Estimated by a model fitted to DFT

| compound | method | remark | work of separation W_sep [J m-2] |
|---|---|---|---|
| AlAs(100)/CaF2(110) | surrogate r2SCAN+rVV10 | - | 1.2 |
| NiSi2(111)/Si(100) | surrogate r2SCAN+rVV10 | this method failed a lab check: work of separation | 1.9 |
| YAg(110)/PrCd(100) | surrogate r2SCAN+rVV10 | - | 1.8 |
| Pt(100)/KN3(001) | surrogate r2SCAN+rVV10 | this method failed a lab check: work of separation | 1.1 |